{"compound": "YMgAu2Al2", "space_group": "P-3m1", "method": "ML-DFT-r2SCAN", "shear modulus [GPa]": 46.0}
{"compound": "Hg3AsS4Br", "space_group": "P6_3mc", "method": "ML-r2SCAN and r2SCAN+rVV10", "low-frequency dielectric constant": 15.5}
{"compound": "I4/mmm In(001) on Fdd2 Ba3P4(110)", "method": "ML-r2SCAN+rVV10", "remark": "this method failed a lab check", "interface separation energy [J/m^2]": 0.77}
{"compound": "AlPSb (Sb content 25%)/In0.5625Al0.4375As0.1875P0.8125 heterostructure, (001) orientation, at the in-plane lattice constant of InP", "method": "ML-HSE06 with spin–orbit coupling", "remark": "this method failed a lab check", "conduction band lineup (second layer measured from the first layer) [eV]": 0.38}
{"compound": "NiPdO3", "space_group": "P2_1/c", "system": "Pt_Ni, at the chemical potential limit most favorable to the defect", "method": "ML-r2SCAN with HSE06 band edges", "remark": "further charges may be stable", "formation energy (EF = Eg/2) [eV]": 1.30}
{"compound": "hexagonal WS2(0001) deposited on monoclinic Co2Al9(101)", "method": "ML-r2SCAN+rVV10", "remark": "this method failed a lab check", "interface separation energy [J/m^2]": 0.75}
{"compound": "Sr3WO6", "space_group": "P21/c", "method": "ML-DFT-r2SCAN", "low-frequency dielectric constant": 22.1}
{"compound": "InSb/Zn0.5Cd0.5Se0.5625Te0.4375 on In0.25Ga0.75Sb(001)", "method": "ML-HSE06 with spin–orbit coupling", "remark": "this method failed a lab check", "conduction band lineup (second layer measured from the first layer) [eV]": 0.06}
{"compound": "Rb2AuO2", "space_group": "Fm-3m", "method": "ML-r2SCAN+rVV10", "shear modulus [GPa]": 11.7}
{"compound": "LuAl3Fe2Si5", "space_group": "P3", "method": "ML-DFT-r2SCAN", "electron-phonon resistivity at 300 K [micro-ohm cm]": 69}
{"compound": "film of YZn12 on InGaAs2(001)", "method": "ML-DFT-r2SCAN", "interface energy per unit area [J/m^2]": 0.52}
{"compound": "monolayer BiOCl on Cd(0001)", "method": "ML-r2SCAN+rVV10", "work per unit area to rigidly separate the interface [J/m^2]": 0.31}
{"compound": "Pnma BaCO3(100) on C2221 Y3TaO7(010)", "method": "ML-r2SCAN+rVV10 with HSE06 band edges", "valence band lineup (film measured from the substrate) [eV]": -0.73}
{"compound": "Cu2VTe2", "space_group": "R-3m", "method": "ML-DFT-HSE06", "predicted band gap Eg [eV]": 1.26}
{"compound": "GaAs0.5625P0.4375/In0.8125Al0.1875As0.0625P0.9375 on InAs0.25P0.75(001)", "method": "ML-HSE06 with spin–orbit coupling", "remark": "this method failed a lab check", "valence band lineup (first layer measured from the second layer) [eV]": 0.54}
{"compound": "bilayer YS3", "method": "ML-r2SCAN+rVV10", "remark": "this method failed a lab check", "separation work [J/m^2]": 0.328}
{"compound": "Li14Mg3Au2B10C10", "space_group": "R-3m", "system": "(10-17) face", "method": "ML-r2SCAN+D4", "E_surf [J/m^2]": 1.22}
{"compound": "ZrF4", "space_group": "P2_1/c", "system": "Al_Zr", "method": "ML-r2SCAN with HSE06 band edges", "remark": "further charges may be stable", "transition level ε(0/1-) measured from the VBM [eV]": 2.76}
{"compound": "Cs3Tm11Te18", "space_group": "C2/m", "method": "ML-r2SCAN+rVV10", "remark": "4f levels left out", "predicted band gap Eg [eV]": 1.09}
{"compound": "a-Te9Se", "method": "ML-r2SCAN+D3", "remark": "a learned potential made the glass", "form. energy [eV/atom]": 0.11}
{"compound": "I-43m Li3NbO4(110) on P63/mmc SrIn2P2(0001)", "method": "ML-r2SCAN+rVV10", "remark": "this method failed a lab check", "interface separation energy [J/m^2]": 0.70}
{"compound": "Sr4Hf3SnO12", "space_group": "P-1", "system": "Sb_Sn", "method": "ML-r2SCAN with HSE06 band edges", "remark": "further charges may be stable", "transition level ε(0/1-) measured from the VBM [eV]": 4.46}
{"compound": "a-Al22.2Si12Sc3.4O62.4", "method": "ML-DFT-r2SCAN", "remark": "a learned potential made the glass", "form. energy [eV/atom]": -3.10}
{"compound": "YPO4", "space_group": "I4_1/amd", "system": "Al_O", "method": "ML-r2SCAN with HSE06 band edges", "remark": "further charges may be stable", "transition level ε(1+/0) measured from the VBM [eV]": 4.04}